Calculated results with some random noise added

| Compound | System | Method | Remark | Result |
|---|---|---|---|---|
| hexagonal La2O3 | diffusion of the Mg_La-V_La complex, q=-4 | approximate HSE06 hybrid DFT | The guest and the vacancy have formal charges of one sign, so they may repel, and be kept together only by the definition | migration barrier in the (0 0 1) plane 1.32 eV |
| zinc-blende BN | diffusion of the Y_B-V_B complex, q=-3 | approximate r2SCAN meta-GGA | - | 3D migration barrier 4.77 eV |